a L12 CuAu3(110)/cubic ZnS(110) stack was studied in ML-r²SCAN+rVV10 with HSE06 band edges (remark: this method failed a lab check), where its electron barrier equals 1.65 eV.

Within ML-r²SCAN+rVV10 with HSE06 band edges, P-3m1 PtSe2(0001) on Fm-3m SrO(100) (remark: this method failed a lab check) is found to have an electron barrier of 3.83 eV.

a cubic Co2MnSi(110)/monoclinic Bi2In4S9(001) stack was studied in ML-r²SCAN+rVV10 with HSE06 band edges (remark: this method failed a lab check), where its electron barrier equals 0.38 eV.

Within ML-r²SCAN+rVV10 with HSE06 band edges, a marcasite-type NiSb2(110)/orthorhombic Gd3GaO6(110) stack (remark: this method failed a lab check; 4f levels left out) is found to have an electron barrier of 2.26 eV.

a tetragonal Ta2B(001)/monoclinic SrSiO3(11-1) stack was studied in ML-r²SCAN+rVV10 with HSE06 band edges (remark: this method failed a lab check), where its electron barrier equals 1.60 eV.

Within ML-r²SCAN+rVV10 with HSE06 band edges, a hexagonal AuSn(10-10)/hexagonal SrIn2P2(0001) stack (remark: this method failed a lab check) is found to have an electron barrier of 0.93 eV.

Within ML-r²SCAN+rVV10 with HSE06 band edges, a fcc Au(110)/cubic Dy2O3(110) stack (remark: this method failed a lab check; 4f levels left out) is found to have an electron barrier of 2.71 eV.

Cmcm ZrSi2(010) on F-43m GaP(110) was studied in ML-r²SCAN+rVV10 with HSE06 band edges (remark: this method failed a lab check), where its electron barrier equals 1.40 eV.

a fcc Pt(110)/tetragonal InPS4(100) stack was studied in ML-r²SCAN+rVV10 with HSE06 band edges (remark: this method failed a lab check), where its electron barrier equals 2.04 eV.

Within ML-r²SCAN+rVV10 with HSE06 band edges, a monoclinic MoO2(010)/chalcopyrite MgGeAs2(100) stack (remark: this method failed a lab check) is found to have an electron barrier of 1.06 eV.

Within ML-r²SCAN+rVV10 with HSE06 band edges, a fcc Al(111)/orthorhombic BaB2Se6(001) stack (remark: this method failed a lab check) is found to have an electron barrier of 1.18 eV.

Within ML-r²SCAN+rVV10 with HSE06 band edges, a fcc Al(100)/cubic Gd2O3(110) stack (remark: this method failed a lab check; 4f levels left out) is found to have an electron barrier of 1.13 eV.